Estimates from a network trained on simulations.

CrPb on amorphous Al2O3 with 2 O/nm² between them by ML-r2SCAN (remark: a learned potential made the glass; this method failed a lab check) => effective work function (EWF) 4.5 eV
BaRaSnOF₆ in P3m1, trigonal by ML-HSE06 => ε∞ 2.5
Ir(001) on Si2N2O(010) (sinoite structure) by ML-r2SCAN+rVV10 with HSE06 band edges => n-type barrier height 4.5 eV
BaBe₃Se₄ in P6̄2c, hexagonal by ML-r2SCAN => r2SCAN high-frequency relative permittivity 5.4
CoInTiSe₄ in Cm, monoclinic by ML-r2SCAN (remark: without LO-TO splitting) => highest optical phonon frequency at Γ 298 cm-1
SrAuZn in Cm, monoclinic by ML-r2SCAN => ħω_p 4.3 eV
CoNiIr in Imm2 by ML-r2SCAN => E_f 0.0 eV atom⁻¹
GeSi₂N₄ in P3̄m1, trigonal by ML-r2SCAN+rVV10 => electron effective mass 0.5 m_e
Ca2Y2ZnTi3O12 in Pc by ML-r2SCAN => predicted energy gap 3.0 eV
Ni₄RuZn₅ in P4/mmm, tetragonal, (211) face by an ML model of the study of adsorption in HSE06+D4 (starting from r2SCAN's structures) => hydrogen adsorption energy E_ads at the HSE06-D4 level -1.0 eV
CsFeMgO₃ in P1̄, triclinic, temperature: 300 by ML-r2SCAN => r2SCAN-BTE orientationally averaged lattice thermal conductivity at room temperature in the isotopically pure limit 2.7 W m⁻¹ K⁻¹
Sr₈LiIn₂Ga₁₂OsO₃₂ in P6₃/mmc, hexagonal by ML-r2SCAN and HSE06 => ε∞ 3.5
a-Ta₁₁.₆Hf₇.₂Zr₆.₆Si₆O₆₈.₆ by ML-r2SCAN+rVV10 (remark: a learned potential made the glass) => volumetric mass density 6.6 g/cm³
P42/mnm MgF2(100) on Pna21 ZnGeN2(010) by ML-r2SCAN+rVV10 with HSE06 band edges => valence band offset of MgF₂ with respect to ZnGeN₂ -4.0 eV
ZrHSBr in R3m by ML-r2SCAN+rVV10 => effective mass of holes 0.9 m_e
junction between KNbO₃ and Ba₀.₅Sr₀.₅Zr₀.₇₅Sn₀.₂₅O₃ grown on PbZr₀.₇₅Sn₀.₂₅O₃(001) by an ML model of a dielectric-dependent hybrid+SOC (remark: this method failed a lab check) => conduction band offset of Ba₀.₅Sr₀.₅Zr₀.₇₅Sn₀.₂₅O₃ with respect to KNbO₃ 2.6 eV